Machine-learning estimates, not calculations

ML-estimated HSE06 run on α-Al2O3, S_O substitutional defect next to interstitial Cu (remark: shallow levels aren't counted) finished: energy of the +5/+4 transition above the valence band top = 0.3 eV
ML-estimated HSE06 run on wurtzite GaN, C on N's site next to interstitial F (remark: shallow levels aren't counted) finished: location of ε(+4/+2) above the valence band edge = 0.36 eV
ML-estimated HSE06 run on beta-Ga2O3 (space group C2/m), single Zn atom replacing Ga directly beside the W_Ga substitutional defect (remark: shallow levels aren't counted) finished: +1/0 thermodynamic level (from VBM) = 2.84 eV
ML-HSE06 run on wurtzite AlN, manganese on the aluminum site beside iodine on the nitrogen site (remark: shallow levels aren't counted) finished: 0/-1 level relative to the VBM = 4.96 eV
ML-estimated HSE06 run on monoclinic ZrO2, O on Zr's site next to interstitial Cu (remark: shallow levels aren't counted) finished: energy of the -3/-4 transition above the valence band top = 4.9 eV
estimated HSE06 run on zircon-type ZrSiO4, Mo on Si's site next to interstitial H (remark: shallow levels aren't counted) finished: transition level above valence band (+3/+2) = 2.7 eV
ML-HSE06 run on wurtzite ZnO, Fe_Zn-Na_i pair (remark: shallow levels aren't counted) finished: ε(+2/+1) above the valence band maximum = 1.19 eV
ML-estimated HSE06 run on HfSiO4 (space group I41/amd), Cu_Si-La_Hf pair (remark: shallow levels aren't counted) finished: 0/-1 thermodynamic level (from VBM) = 0.89 eV
ML-predicted HSE06 run on β-Si3N4 (space group P63/m), interstitial Cr beside a C_Si substitution (remark: shallow levels aren't counted) finished: thermodynamic +1/0 level above the valence band = 2.65 eV
ML-HSE06 run on diamond, Ag on C's site next to B on C's site (remark: shallow levels aren't counted) finished: +1/0 thermodynamic level (from VBM) = 0.86 eV
estimated HSE06 run on 4H-SiC (space group P63mc), nearest-neighbour pair of a single Mg atom replacing C and the N interstitial (remark: shallow levels aren't counted) finished: transition level above valence band (0/-1) = 1.85 eV
surrogate HSE06 run on polar orthorhombic HfO2, Ni on the Hf site beside a F atom occupying an O site (remark: shallow levels aren't counted) finished: -1/-2 thermodynamic level (from VBM) = 4.79 eV
surrogate HSE06 run on ZB GaAs, Nb on Ga's site next to Si on Ga's site (remark: shallow levels aren't counted) finished: thermodynamic +2/+1 level above the valence band = 0.4 eV
ML-HSE06 run on MgO (space group Fm-3m), P_Mg substitution paired with a Cu_i interstitial (remark: shallow levels aren't counted) finished: transition level above valence band (-1/-2) = 5.78 eV
ML-HSE06 run on crystalline InGaZnO4, with Ga and Zn ordered in rows, one Ti atom in place of a host In atom immediately neighbouring interstitial Cr (remark: shallow levels aren't counted) finished: position of the +4/+3 level above the VBM = 0.85 eV